Machine-learning estimates, not calculations

* ferroelectric orthorhombic HfO2, one Sc atom in place of a host Hf atom immediately neighbouring the Te_O substitutional defect: ML-predicted HSE06 (remark: shallow levels aren't counted) transition level above valence band (+7/+5) 0.69 eV
* α-quartz SiO2, substitutional Sc on the Si site and one Ag atom in place of a host Si atom on neighbouring sites: estimated HSE06 (remark: shallow levels aren't counted) transition level above valence band (-1/-2) 2.69 eV
* α-Al2O3, nearest-neighbor pair of a Cr interstitial and a vacant O site: estimated HSE06 (remark: shallow levels aren't counted) location of ε(+1/0) above the valence band edge 5.52 eV
* w-AlN, bromine on the nitrogen site next to a Mn_Al substitution: ML-estimated HSE06 (remark: shallow levels aren't counted) thermodynamic +3/+2 level above the valence band 0.07 eV
* monoclinic ZrO2, Ta_Zr-C_i complex: ML-predicted HSE06 (remark: shallow levels aren't counted) (-2/-3) level measured from the valence band maximum 5.18 eV
* β-Ga2O3, Se on O's site next to Se on O's site: surrogate HSE06 (remark: shallow levels aren't counted) thermodynamic charge transition level (+2/0) from the valence band 1.81 eV